Surrogate-model predictions

Q: What does surrogate DFT-HSE06 give for Hf migration by the vacancy mechanism in SiC (F-43m) (3C, on Si's site, paired with a vacancy of Si, charge 0)?
A: The migration barrier is 5.81 eV.

Task: estimate the surrogate DFT-r2SCAN result for diffusion of interstitial Sn in zinc-blende ZnSe (q=+4).
Answer: migration barrier 1.7 eV

Q: What does ML-DFT-r2SCAN give for I migration by the interstitial mechanism in ZrO2 (P21/c) (monoclinic, charge -1)?
A: The migration barrier is 1.78 eV.

Task: estimate the surrogate DFT-r2SCAN result for diffusion of interstitial Sb in α-quartz germania (q=+5).
Answer: migration barrier 1.58 eV

Q: What does estimated DFT-r2SCAN give for diffusion of interstitial Au in corundum aluminum oxide (q=+3)?
A: The migration barrier is 2.54 eV.